Surrogate-model predictions

* wurtzite GaN [P63mc], complex of a C atom occupying a N site and Y on the Ga site: ML-estimated HSE06 binding energy (positive if they attract) (C_N(-1) + Y_Ga(0) → C_N–Y_Ga(-1)) -0.43 eV
* HfO2 [Pca21], extra Cu atom between lattice sites in the first coordination shell of one Sr atom in place of a host Hf atom: surrogate HSE06 binding energy of the complex formed via Sr_Hf(-2) + Cu_i(+2) → Sr_Hf–Cu_i(0) 1.01 eV
* zinc-blende GaSb [F-43m], Mo on Ga's site next to interstitial K: ML-estimated HSE06 binding energy of the pair in charge state 0 0.46 eV
* low quartz (SiO2), As_Si-Re_Si pair: estimated HSE06 binding energy associated with As_Si(-1) + Re_Si(0) → As_Si–Re_Si(-1) 1 eV
* 4H-SiC, substitutional Be on the Si site with a single N atom replacing Si as its nearest neighbour: estimated HSE06 neutral complex dissociation energy 2.59 eV
* wurtzite BeO, Fe_i interstitial paired with a H_i interstitial: ML-HSE06 fixed-charge binding energy for Fe_i(0) + H_i(+1) → Fe_i–H_i(+1) 1.8 eV
* zinc-blende GaAs, Mg_Ga-Cl_i pair: estimated HSE06 neutral binding energy 1.5 eV
* bixbyite In2O3, Be at a site normally held by In and substitutional Mg on the In site side by side: surrogate HSE06 equilibrium binding energy at the conduction band's bottom -0.33 eV
* monoclinic ZrO2 [P21/c], Cu_i interstitial beside an extra, interstitial copper atom: ML-HSE06 binding energy of the complex formed via Cu_i(+1) + Cu_i(+1) → Cu_i–Cu_i(+2) 0.22 eV
* 2H-MoS2, chromium atom at an interstitial site beside carbon in place of one sulfur atom: ML-predicted HSE06 binding energy (positive if they attract) (between neutral defects) 2.86 eV
* β-Si3N4 [P63/m], substitutional Zr on the Si site immediately neighbouring Ti occupying one Si site: ML-HSE06 energy released by the reaction Ti_Si(-1) + Zr_Si(-1) → Ti_Si–Zr_Si(-2) -0.01 eV
* Hf0.5Zr0.5O2 in hafnia's polar orthorhombic form, with Hf and Zr in alternate (001) planes, Mg_Zr-Ta_Hf complex: ML-HSE06 binding energy (positive if they attract) (Mg_Zr(0) + Ta_Hf(+1) → Mg_Zr–Ta_Hf(+1)) 0.29 eV
* hexagonal BN, Sr on the B sublattice adjacent to Nb substituting for B: ML-estimated HSE06 binding energy of the pair in charge state -2 0.82 eV
* SiGe, ordered as zinc blende (the real alloy is random), substitutional Se on the Si sublattice paired with interstitial Fe: ML-estimated HSE06 energy lowering upon pairing, Se_Si(+1) + Fe_i(+1) → Se_Si–Fe_i(+2) 0.15 eV
* c-BAs, nearest-neighbour configuration of substitutional Ga on the As site and interstitial Be: ML-predicted HSE06 association energy for Ga_As(-2) + Be_i(0) → Ga_As–Be_i(-2) 0.12 eV
* germanium, nearest-neighbour pair of a single Ru atom replacing Ge and the In-on-Ge substitution: surrogate HSE06 binding energy (positive if they attract) (In_Ge(-1) + Ru_Ge(+2) → In_Ge–Ru_Ge(+1)) 0.93 eV
* β-Ga2O3, Li atom at an interstitial site beside Ti replacing a Ga atom: estimated HSE06 neutral-state association energy 0.03 eV
* α-Al2O3, beryllium atom at an interstitial site beside a Nb_Al substitution: estimated HSE06 energy lowering upon pairing, Nb_Al(0) + Be_i(0) → Nb_Al–Be_i(0) 1.42 eV
* zinc-blende ZnS [F-43m], Ge on Zn's site next to interstitial vanadium (V, which isn't a vacancy): ML-estimated DFT-HSE06 E_b (Ge_Zn× + vanadiumᵢ′ ⇌ (Ge_Zn–vanadiumᵢ)′, energy released on pairing) 0.84 eV
* wurtzite ZnO, Ba_Zn-F_O pair: estimated HSE06 binding energy associated with Ba_Zn(0) + F_O(+1) → Ba_Zn–F_O(+1) 0.37 eV
* α-quartz GeO2 [P3121], Ni on Ge's site next to P on Ge's site: ML-predicted HSE06 fixed-charge binding energy (q = -1) 1.66 eV
* w-AlN, nearest-neighbor pair of substitutional C on the N sublattice and an As atom occupying a N site: estimated HSE06 reaction energy gain for As_N(0) + C_N(0) → As_N–C_N(0) 0.74 eV
* zinc-blende InP [F-43m], extra Cl atom between lattice sites adjacent to a single H interstitial: ML-predicted HSE06 binding energy evaluated at the conduction band's bottom 0.9 eV
* crystalline InGaZnO4, with Ga and Zn ordered in rows, hafnium substituting for gallium paired with lithium on the gallium site: ML-estimated HSE06 energy lowering upon pairing, Hf_Ga(+1) + Li_Ga(0) → Hf_Ga–Li_Ga(+1) 0.31 eV
* c-Si, Pd on Si's site next to interstitial F: surrogate HSE06 binding energy (attraction positive) for Pd_Si(0) + F_i(-1) → Pd_Si–F_i(-1) 0.94 eV
* orthorhombic Si2N2O, Sc on Si's site next to a vacancy of Si: ML-predicted HSE06 neutral binding energy 2.22 eV
* rhombohedral LaAlO3, complex of substitutional beryllium on the aluminum sublattice and a vacant lanthanum site: ML-estimated HSE06 binding energy with pair and constituents neutral 1.13 eV